| Formula | Space group | System | Functional | Remark | Result |
|---|---|---|---|---|---|
| MgBeAl2Si2N6 | Cm | interstitial Na | an ML model of the study of a defect (r2SCAN, against HSE06's band edges) | further charges may be stable | defect formation energy for a midgap Fermi level, minimized over the allowed atomic chemical potentials 3.88 eV |
| Ca5SeS4 | C2/m | P on Se's site, in the growth that favours it most | ML-r2SCAN with HSE06 band edges | further charges may be stable | midgap formation energy 0.55 eV |